Surrogate-model predictions

HfO2, diffusing In interstitials with charge +1, monoclinic / estimated r2SCAN / migration barrier 2.17 eV
monoclinic ZrO2 [P21/c], Cl on O's site next to Hf on Zr's site / estimated HSE06 / binding energy (positive if they attract) (Cl_O(-1) + Hf_Zr(0) → Cl_O–Hf_Zr(-1)) 0.16 eV
crystalline InGaZnO4, with Ga and Zn ordered in rows, empty In lattice site directly beside an empty Ga lattice site / ML-estimated HSE06 / fixed-charge binding energy for v_Ga(0) + v_In(-2) → v_Ga–v_In(-2) 0.83 eV
ZB GaAs, Ca-on-Ga substitution adjacent to the C-on-As substitution / surrogate HSE06 / binding energy (positive if they attract) (C_As(-1) + Ca_Ga(-1) → C_As–Ca_Ga(-2)) -0.04 eV
corundum (Al2O3), Be on the Al sublattice adjacent to the Se-on-O substitution / ML-estimated HSE06 (remark: shallow levels aren't counted) / transition level above valence band (+1/0) 2.02 eV
α-quartz SiO2, As_O-K_i pair / estimated HSE06 (remark: shallow levels aren't counted) / +3/+2 level below the conduction band minimum 7.11 eV
β-Si3N4, substitutional S on the N sublattice next to an extra, interstitial K atom / surrogate HSE06 / binding energy (positive if they attract) (S_N(+1) + K_i(+1) → S_N–K_i(+2)) -0.51 eV
3C-SiC [F-43m], Cl on C's site next to P on Si's site / ML-predicted HSE06 / binding energy when E_F lies at the valence band's top -2.1 eV